# Estimates from a network trained on simulations for materials that may not exist (not calculations)

a-Al<sub>2</sub>O<sub>3</sub>/Tl<sub>3</sub>Ag interface | ML-r2SCAN (remark: a learned potential made the glass) | rigid work of separation: 0.3 J/m²
RuSi on amorphous HfSiO4 | ML-r2SCAN (remark: a learned potential made the glass) | rigid work of separation: 0.7 J/m²
a-HfO<sub>2</sub>/GaRu interface | ML-r2SCAN (remark: a learned potential made the glass) | rigid work of separation: 1.1 J/m²
a-ZrO<sub>2</sub>/CaSn interface | ML-r2SCAN (remark: a learned potential made the glass) | rigid work of separation: 2.3 J/m²
a-HfSiO<sub>4</sub>/LuTl interface | ML-r2SCAN (remark: a learned potential made the glass) | rigid work of separation: 1.9 J/m²
BeSn on amorphous HfO2 with 2 O/nm² between them | ML-r2SCAN (remark: a learned potential made the glass) | rigid work of separation: 2.8 J/m²
crystalline Ag3Zr on amorphous HfO2 | ML-r2SCAN (remark: a learned potential made the glass) | rigid work of separation: 2.4 J/m²
a-SiO<sub>2</sub>/Co<sub>3</sub>Ca interface | ML-r2SCAN (remark: a learned potential made the glass) | rigid work of separation: 1.9 J/m²
a-Al<sub>2</sub>O<sub>3</sub>/AlBa interface | ML-r2SCAN (remark: a learned potential made the glass) | rigid work of separation: 1.7 J/m²
a-HfSiO<sub>4</sub>/Mo<sub>3</sub>Ti interface | ML-r2SCAN (remark: a learned potential made the glass) | rigid work of separation: 2.1 J/m²
PbPd on amorphous Al2O3 | ML-r2SCAN (remark: a learned potential made the glass) | rigid work of separation: 0.2 J/m²
a-HfO<sub>2</sub>/crystalline Nb<sub>3</sub>Ta interface, interfacial oxygen 2 nm⁻² | ML-r2SCAN (remark: a learned potential made the glass) | rigid work of separation: 3.0 J/m²
a-HfO<sub>2</sub>/PtCo interface | ML-r2SCAN (remark: a learned potential made the glass) | rigid work of separation: 1.8 J/m²
a-SiO<sub>2</sub>/GaHf interface | ML-r2SCAN (remark: a learned potential made the glass) | rigid work of separation: 1.0 J/m²
a-ZrO<sub>2</sub>/crystalline NbTiN<sub>2</sub> interface | ML-r2SCAN (remark: a learned potential made the glass) | rigid work of separation: 2.0 J/m²
Cu3Ag on amorphous SiO2 | ML-r2SCAN (remark: a learned potential made the glass) | rigid work of separation: 0.3 J/m²
a-HfO<sub>2</sub>/crystalline Ca<sub>3</sub>MoN<sub>4</sub> interface, interfacial oxygen 2 nm⁻² | ML-r2SCAN (remark: a learned potential made the glass) | rigid work of separation: 3.2 J/m²
a-HfO<sub>2</sub>/largely disordered SnTc interface, interfacial oxygen 7 nm⁻² | ML-r2SCAN (remark: a learned potential made the glass) | rigid work of separation: 2.3 J/m²
a-HfO<sub>2</sub>/crystalline V<sub>3</sub>Ir interface, interfacial oxygen 2 nm⁻² | ML-r2SCAN (remark: a learned potential made the glass) | rigid work of separation: 3.6 J/m²
a-HfSiO<sub>4</sub>/NbW interface | ML-r2SCAN (remark: a learned potential made the glass) | rigid work of separation: 2.0 J/m²
a-ZrO<sub>2</sub>/crystalline CrTa interface, interfacial oxygen 7 nm⁻² | ML-r2SCAN (remark: a learned potential made the glass) | rigid work of separation: 2.9 J/m²
a-HfO<sub>2</sub>/Bi<sub>3</sub>Pd interface | ML-r2SCAN (remark: a learned potential made the glass) | rigid work of separation: 0.2 J/m²
a-HfO<sub>2</sub>/Pt<sub>3</sub>Ni interface, interfacial oxygen 4.5 nm⁻² | ML-r2SCAN (remark: a learned potential made the glass) | rigid work of separation: 2.2 J/m²
a-ZrO<sub>2</sub>/crystalline RuHfC<sub>2</sub> interface, interfacial oxygen 4.5 nm⁻² | ML-r2SCAN (remark: a learned potential made the glass) | rigid work of separation: 3.8 J/m²
a-HfSiO<sub>4</sub>/Co<sub>3</sub>Nb interface | ML-r2SCAN (remark: a learned potential made the glass) | rigid work of separation: 1.6 J/m²
a-ZrO<sub>2</sub>/crystalline BeRu interface, interfacial oxygen 7 nm⁻² | ML-r2SCAN (remark: a learned potential made the glass) | rigid work of separation: 3.3 J/m²
a-SiO<sub>2</sub>/Ca<sub>3</sub>Mn interface | ML-r2SCAN (remark: a learned potential made the glass) | rigid work of separation: 3.0 J/m²
a-HfO<sub>2</sub>/largely disordered PtZr interface, interfacial oxygen 4.5 nm⁻² | ML-r2SCAN (remark: a learned potential made the glass) | rigid work of separation: 4.0 J/m²
CuTa on amorphous SiO2 | ML-r2SCAN (remark: a learned potential made the glass) | rigid work of separation: 0.9 J/m²
a-Al<sub>2</sub>O<sub>3</sub>/crystalline Ga interface | ML-r2SCAN (remark: a learned potential made the glass) | rigid work of separation: 0.6 J/m²
a-HfO<sub>2</sub>/PtSn interface, interfacial oxygen 4.5 nm⁻² | ML-r2SCAN (remark: a learned potential made the glass) | rigid work of separation: 2.5 J/m²
Co3Al on amorphous SiO2 | ML-r2SCAN (remark: a learned potential made the glass) | rigid work of separation: 0.9 J/m²